# Machine-learning estimates for possibly hypothetical materials (not calculations)

formula & method & remark & conduction band offset (insulator relative to the semiconductor) [eV] \\
\hline
1L-MoSe$_2$–a-B$_{0.8}$Si$_{0.2}$O$_{1.6}$ interface & ML-r²SCAN with hybrid band edges & a learned potential made the glass; this method failed a lab check & 3.2 \\
1L-WSe$_2$–a-GaTbO$_3$ interface & ML-r²SCAN with hybrid band edges & a learned potential made the glass; this method failed a lab check; 4f levels left out & 1.3 \\
1L-WS$_2$–a-TaO$_{1.82}$N$_{0.45}$ interface & ML-r²SCAN with hybrid band edges & a learned potential made the glass; this method failed a lab check & 0.4 \\
amorphous La0.6Ta0.4O1.9 on Ge & ML-r²SCAN with hybrid band edges & a learned potential made the glass; this method failed a lab check & 2.7 \\
Ge$_7$Sn–a-La$_2$Si$_2$O$_7$ interface & ML-r²SCAN with hybrid band edges & a learned potential made the glass; this method failed a lab check & 3.9 \\
GaN–a-InSmO$_3$ interface & ML-r²SCAN with hybrid band edges & a learned potential made the glass; this method failed a lab check; 4f levels left out & -0.5 \\
4H-SiC–a-Si$_{0.8}$B$_{0.2}$O$_{1.9}$ interface & ML-r²SCAN with hybrid band edges & a learned potential made the glass; this method failed a lab check & 3.3 \\
4H-SiC–a-Ga$_{0.7}$Si$_{0.3}$O$_{0.66}$N$_{0.66}$ interface & ML-r²SCAN with hybrid band edges & a learned potential made the glass; this method failed a lab check & -0.3 \\
1L-MoS$_2$–a-Hf$_{0.6}$Mg$_{0.4}$O$_{1.6}$ interface & ML-r²SCAN with hybrid band edges & a learned potential made the glass; this method failed a lab check & 2.9 \\
InGaAs$_2$–a-Ca$_{0.6}$Sr$_{0.4}$O interface & ML-r²SCAN with hybrid band edges & a learned potential made the glass; this method failed a lab check & 2.0 \\
GaN–a-B$_{0.6}$Ca$_{0.4}$O$_{1.3}$ interface & ML-r²SCAN with hybrid band edges & a learned potential made the glass; this method failed a lab check & 3.1 \\
4H-SiC–a-B$_{0.9}$Zn$_{0.1}$O$_{1.45}$ interface & ML-r²SCAN with hybrid band edges & a learned potential made the glass; this method failed a lab check & 2.9 \\
4H-SiC–a-Al$_{0.8}$Zr$_{0.2}$O$_{1.6}$ interface & ML-r²SCAN with hybrid band edges & a learned potential made the glass; this method failed a lab check & 1.1 \\
amorphous Pr0.6Al0.4O1.5 on GaSb & ML-r²SCAN with hybrid band edges & a learned potential made the glass; this method failed a lab check; 4f levels left out & 2.4 \\
GaN–a-Ba$_{0.7}$Y$_{0.3}$O$_{1.59}$N$_{0.18}$ interface & ML-r²SCAN with hybrid band edges & a learned potential made the glass; this method failed a lab check & 1.0 \\
Si–a-Y$_{0.7}$Dy$_{0.3}$O$_{1.5}$ interface & ML-r²SCAN with hybrid band edges & a learned potential made the glass; this method failed a lab check; 4f levels left out & 1.6 \\
InGaAs$_2$–a-In$_{0.8}$Al$_{0.2}$O$_{1.5}$ interface & ML-r²SCAN with hybrid band edges & a learned potential made the glass; this method failed a lab check & -0.1 \\
GaN–a-Ta$_2$Zr$_2$O$_9$ interface & ML-r²SCAN with hybrid band edges & a learned potential made the glass; this method failed a lab check & 1.3 \\
SiGe$_3$–a-B$_{0.7}$Al$_{0.3}$O$_{1.5}$ interface & ML-r²SCAN with hybrid band edges & a learned potential made the glass; this method failed a lab check & 4.0 \\
1L-WS$_2$–a-Ga$_{0.6}$Ti$_{0.4}$O$_{1.7}$ interface & ML-r²SCAN with hybrid band edges & a learned potential made the glass; this method failed a lab check & 0.6 \\
4H-SiC–a-Nd$_{0.7}$Zn$_{0.3}$O$_{1.35}$ interface & ML-r²SCAN with hybrid band edges & a learned potential made the glass; this method failed a lab check; 4f levels left out & -0.5 \\
InP–a-Al$_{0.6}$Ge$_{0.4}$O$_{1.7}$ interface & ML-r²SCAN with hybrid band edges & a learned potential made the glass; this method failed a lab check & 2.1 \\
GaN–a-Ba$_{0.7}$Ta$_{0.3}$O$_{1.45}$ interface & ML-r²SCAN with hybrid band edges & a learned potential made the glass; this method failed a lab check & 1.5 \\
SiGe$_3$–a-Nd$_{0.5}$Zr$_{0.5}$O$_{1.5}$N$_{0.17}$ interface & ML-r²SCAN with hybrid band edges & a learned potential made the glass; this method failed a lab check; 4f levels left out & 2.0 \\